Estimated by a model fitted to DFT

crystal & method & remark & work of separation W$_{sep}$ [J/m²] \\
\hline
orthorhombic copper germanium telluride (010) on top of hexagonal beryllium(10-11) & surrogate r²SCAN+rVV10 & - & 1.17 \\
L12 trinickel silicide (111) on top of cubic lead selenide (111) & surrogate r²SCAN+rVV10 & this method failed a lab check: work of separation & 1.07 \\
orthorhombic niobium monoboride (001) on top of orthorhombic barium zinc oxysulfide (010) & surrogate r²SCAN+rVV10 & this method failed a lab check: work of separation & 1.05 \\
bcc niobium(100) on top of fcc cobalt(110) & surrogate r²SCAN+rVV10 & - & 4.36 \\
P42/mnm TaO2(100) on I4/mmm Sr4P2O(101) & surrogate r²SCAN+rVV10 & this method failed a lab check: work of separation & 0.98 \\
4H-CdBr$_{2}$(0001) [4H polytype] on top of orthorhombic barium carbonate (100) & surrogate r²SCAN+rVV10 & - & 0.23 \\
rhombohedral Sb$_{2}$TeSe$_{2}$(0001) on top of cubic barium telluride (100) & surrogate r²SCAN+rVV10 & - & 0.34 \\
fcc rhodium(111) on top of trigonal silica(01-11) & surrogate r²SCAN+rVV10 & this method failed a lab check: work of separation & 1.85 \\